Y₂ScAlO₆(1 1 2) (space group P2₁/c) by ML-r²SCAN → valence band maximum below the vacuum level 6.41 eV
Sr3I3BrCl2 (space group P4/nmm), (001) surface by ML-r²SCAN+rVV10 → valence band maximum below the vacuum level 7.14 eV
Ru₂Te₃As(0 0 1) (space group P2₁) by ML-r²SCAN+rVV10 → valence band maximum below the vacuum level 4.97 eV
ordered In₀.₅Ga₀.₅P(0 1 0) (space group Pmc2₁) by ML-r²SCAN+rVV10 → valence band maximum below the vacuum level 5.36 eV
zincospiroffite (Zn₂Te₃O₈), (2 0 1)-oriented surface by ML-r²SCAN+U → valence band maximum below the vacuum level 6.57 eV
Li₂SiF₆(101̄1) (space group R3̄m) by ML-r²SCAN → valence band maximum below the vacuum level 9.30 eV
Ba₂LaSb₂F(1 0 0) (space group P4₂/mcm) by ML-r²SCAN+rVV10 → valence band maximum below the vacuum level 3.35 eV
Ca₂SiS₄(0 0 1) (space group Pnma) by ML-r²SCAN+rVV10 → valence band maximum below the vacuum level 5.69 eV
AgAlS₂(101̄4) (space group R3m) by ML-r²SCAN → valence band maximum below the vacuum level 6.00 eV
CuBeTlS₃(0 1 0) (space group Cm) by ML-r²SCAN+rVV10 → valence band maximum below the vacuum level 5.28 eV
Cs2KTlF6 (space group Fm-3m), (110) surface by ML-r²SCAN+rVV10 → valence band maximum below the vacuum level 7.41 eV
MoAl₂N₄(0001) (space group P6₃/mmc) by ML-r²SCAN+rVV10 → valence band maximum below the vacuum level 6.30 eV
Bi₂MgO₄(1 1 0) (space group P4₂/mbc) by ML-r²SCAN → valence band maximum below the vacuum level 5.85 eV
Ca2SiO4 (space group P-62m), (10-10) surface by ML-r²SCAN → valence band maximum below the vacuum level 5.34 eV
TlO(OH) (space group P2₁/m), (0 0 1)-oriented surface by ML-r²SCAN → valence band maximum below the vacuum level 6.71 eV
BaMg₃(PO₄)₂(SO₄) (space group P3̄), (0001)-oriented surface by ML-r²SCAN+rVV10 → valence band maximum below the vacuum level 7.04 eV